Formula, Space group, Theory, Unscreened free-carrier plasma energy ħω_p [eV]
La₆InP₂Te₃, C2/m, ML-r²SCAN+rVV10, 2.25